Values estimated by a neural network for real and hypothetical materials.

According to ML-r²SCAN on a learned potential's paths, migration of the tungsten interstitial in Nb3W2Si3C (P63/mcm, no. 193) (path: the easiest) has a diffusion energy barrier of 0.93 eV.
According to ML-r²SCAN on a learned potential's paths, sulfur vacancy diffusion in pentavanadium octasulfide (C2/m, no. 12) (ion charge: -2, path: the easiest) has a diffusion energy barrier of 1.35 eV.
At the ML-HSE06 on a learned potential's paths level, oxygen vacancy diffusion in neodymium orthoborate (I-4, no. 82) (ion charge: -2, path: the easiest) shows a diffusion energy barrier of 0.48 eV.
At the ML-r²SCAN+rVV10 on a learned potential's paths level, magnesium vacancy diffusion in ordered Mg0.75Zn0.25Te (P-43m, no. 215) (ion charge: 2, path: the easiest) shows a diffusion energy barrier of 0.76 eV.
According to ML-r²SCAN on a learned potential's paths, migration of the aluminum interstitial in FeAl2 (I4/mcm, no. 140) (path: the easiest) has a diffusion energy barrier of 0.49 eV.
According to ML-HSE06 on a learned potential's paths, oxygen vacancy diffusion in Fe3GaO6 (Ia-3, no. 206) (ion charge: -2, path: the easiest) has a diffusion energy barrier of 0.94 eV.
According to ML-r²SCAN on a learned potential's paths, fluorine vacancy diffusion in Sc3In2F15 (R-3c, no. 167) (ion charge: -1, path: the easiest) has a diffusion energy barrier of 0.48 eV.
At the ML-r²SCAN on a learned potential's paths level, bismuth vacancy diffusion in NaAg2Bi3S6 (C2/m, no. 12) (ion charge: 1, path: the easiest) shows a diffusion energy barrier of 1.27 eV.